# Output of a DFT surrogate for possibly hypothetical materials

Calculations on Sc3ZnNi8 (R3m) with ML-DFT-r2SCAN yield an ω_p,max of 3.21 eV.
Calculations on Y2Zr4GaIn (R-3m) with ML-DFT-r2SCAN yield an atomization energy per atom with SOC of 4.74 eV per atom.
With ML-DFT-r2SCAN, we obtain for Sr5Zn2 (Ibam) a resistivity–mean free path product along the worst axis of 46.8 ×10⁻¹⁶ Ω m².
With ML-DFT-r2SCAN, we obtain for BaGeO2F4 (P2/c) a predicted minimum direct band gap with spin-orbit coupling of 4.25 eV.
With ML-DFT-r2SCAN, we obtain for Sc16Mo3C6Se8N3 (I-4m2) a Young's modulus of elasticity of 223 GPa.
With ML-DFT-r2SCAN, we obtain for TaCuAl (Pnma) an imaginary part of the relative permittivity at 633 nm of 20.0.
With ML-DFT-r2SCAN, we obtain for Sr3ZnPdO6 (R3m) an electronic polarisability of 20.4 Å³ per formula unit.
Calculations on Sr4Ca3Eu2Ge12 (Cmmm) with ML-DFT-r2SCAN yield an imaginary part of the dielectric constant due to interband transitions at 0.5 eV of 27.4.
With ML-DFT-HSE06, we obtain for MgMnZr2O6 (R3) a sub-bandgap reflectance of 0.111.
With ML-DFT-r2SCAN, we obtain for Y3MnAgRhGa3 (P-6) an imaginary part of the dielectric constant due to interband transitions at 2 eV of 18.2.
Calculations on Ca5Tm2Rh (C2/m) with ML-DFT-r2SCAN yield a quasi-static Q_LSPR (−ε_1/ε_2) at 633 nm of 0.79.
With ML-r2SCANh, we obtain for BiRu7O16 (I-4m2) a V/N of 11.3 Å3/atom.
Calculations on Sc2NiPd9 (Ibam) with ML-DFT-r2SCAN yield an elastic stiffness C44 of 74.5 GPa.
With ML-DFT-r2SCAN, we obtain for Y4Zr2AgPt (P21/m) a 700–1350 nm absorption cross section per volume of a sphere in water in the small-particle limit of 5.37 μm²/μm³.
With ML-r2SCAN+rVV10, we obtain for Li2SeO3 (P-3) a volumetric mass density of 3.13 g/cm^3.
Calculations on HfAgGe (I4/mmm) with ML-DFT-r2SCAN yield an imaginary part of the dielectric constant due to interband transitions at 5 eV of 10.4.
With ML-DFT-r2SCAN, we obtain for Li4Ga3Si3O12Br (P-1) an energy offset of the second conduction band from the first of 1.79 eV.
With ML-r2SCAN+rVV10, we obtain for a neutral O vacancy defect in Tl4O3 (R-3m) a total magnetic moment difference (cell with one vacancy minus perfect cell) of -0.004 μB.
With ML-DFT-r2SCAN, we obtain for Zr2ZnC (Cmcm) an ω_p,max of 3.91 eV.
With ML-r2SCAN+rVV10, we obtain for hexagonal Nd (0001) on top of cubic ScSe (100) a Φ(Nd) − Φ(ScSe) of 0.31 eV.
Calculations on Rb4MgAs2 (R-3m) with ML-DFT-HSE06 yield a predicted E_g^SOC of 0.96 eV.
Calculations on Y9Ni2P4 (P4/mbm) with ML-DFT-r2SCAN yield a centroid of the phonon DOS of 158 cm⁻¹.
Calculations on P-31m CaSb2O6(10-12) on C2/c ZrMo2O8(20-1) with ML-r2SCAN+rVV10 yield a smallest cross-interface atomic separation of 1.99 Å.
With ML-DFT-r2SCAN, we obtain for Cu2ZnSnO4(110) (I-42m) a scalar surface stress ½ Tr f (positive if tensile) of 0.17 N/m.